Estimates, from a fitted model

Columns: ML-estimated Young modulus [GPa]; ML-estimated thermal conductivity λ [W/(m K)]; ML-estimated volume per atom [Å³]
Ba0.42Ni4Sb9.28Sn2.72 | 106 13 23
Er2Zr2O7 | 234 1.9 13.0
tetragonal Ba2Zn3P2O2 (I4/mmm, no. 139) | 112 2.2 18.6
BP2S | 87 24 16.2
Nb0.95Ta0.05C0.98 | 477 55 11.0
KYPb | 41.1 1.6 35
NiSb3 | 105 21 23
Pt4.9Co0.1P2 | 115 9 14.9